All results below come from a machine-learned surrogate that estimates what the named method would give; none is a calculation or measurement. Some random noise has been added.

If estimated r²SCAN is used for the Pd_i defect at the interface of Ni on Si(001) (remark: an idealized interface), the resulting dopant segregation energy (best interface site relative to the semiconductor interior, negative if the interface is preferred) is -2.27 eV.
Applied to the S interstitial at the ScPd3 (relaxed from COD 1523568)/Si(111) interface (remark: an idealized interface), estimated r²SCAN gives the minimum segregation energy (interface minus semiconductor interior, at the most favourable site) as about -2.1 eV.
Estimated segregation energy for an interstitial Hf atom at the Si(111) face beneath a layer of Sr (remark: an idealized interface) (estimated r²SCAN): about -1.9 eV.
In estimated r²SCAN, the segregation energy (energy change on moving the dopant from inside the semiconductor to its most stable interface site) associated with the Sc_i defect located at the Si(111)/PdGe boundary (remark: an idealized interface) is -2.0 eV.
For a system consisting of Se substituting for Si sitting between the MoN film and the Si(001) surface (remark: an idealized interface), the estimated r²SCAN segregation energy (energy change on moving the dopant from inside the semiconductor to its most stable interface site) is -1.7 eV.
If estimated r²SCAN is used for one Fe atom in an interstitial position at the Si(001) face beneath a layer of Lu (remark: an idealized interface), the resulting segregation energy per atom (most stable interface position minus a position inside the semiconductor) is -2.53 eV.
The estimated r²SCAN data give the minimum segregation energy (interface minus semiconductor interior, at the most favourable site) for a single Ag interstitial at the boundary between Si(001) and a film of CaGe (remark: an idealized interface) as -1.84 eV.
Estimated r²SCAN best-site segregation energy for the Sn/Si(001) heterointerface hosting the Pd interstitial (remark: an idealized interface): about -1.44 eV.
For the dopant segregation energy (best interface site relative to the semiconductor interior, negative if the interface is preferred) of the Pt3Si (cementite type)/SiGe(110) interface with a single Be atom replacing Si (remark: an idealized interface), estimated r²SCAN yields -0.82 eV.
If you need the dopant segregation energy for the S_Si substitutional defect at an interface site in the Ni2Si/SiGe(110) stack (remark: an idealized interface), estimated r²SCAN gives -1.8 eV.
Estimated r²SCAN predicts the dopant segregation energy (best interface site relative to the semiconductor interior, negative if the interface is preferred) for interstitial H at the plane of contact between Ru and Si(111) (remark: an idealized interface) to be -1.33 eV.
The entry for the amorphous HfTiO4/Si(001) heterointerface hosting an interstitial Nb atom (remark: an idealized interface; a learned potential made the glass) records the estimated r²SCAN best-site segregation energy (interface minus semiconductor interior) as 0.1 eV.
Modelling one B atom in an interstitial position at the Er2Pt/SiGe(110) interface (remark: an idealized interface) with estimated r²SCAN, one finds that the segregation energy (energy change on moving the dopant from inside the semiconductor to its most stable interface site) is -3.5 eV.
Here the dopant segregation energy (positive if the dopant prefers the semiconductor interior to every interface site) for interstitial Al at the buried interface of W-covered Ge(111) (remark: an idealized interface) is given by estimated r²SCAN as -2.8 eV.
With the estimated r²SCAN functional, the interface segregation energy (referenced to the dopant inside the semiconductor, negative if the best interface site attracts it) for the N-on-Si substitution at the plane of contact between Lu5Si3 (relaxed from COD 7222809) and Si(001) (remark: an idealized interface) works out to -3.5 eV.
Applied to the Ti3Cu4 (relaxed from COD 1525233)/Ge(001) interface with the Pt interstitial (remark: an idealized interface), estimated r²SCAN gives the segregation energy as about -3.21 eV.
If you need the energy of segregation (dopant at the optimal interface site minus dopant in the semiconductor) for Al occupying one Ge site at the boundary between Ge(001) and a film of CaSi (remark: an idealized interface), estimated r²SCAN gives -0.27 eV.
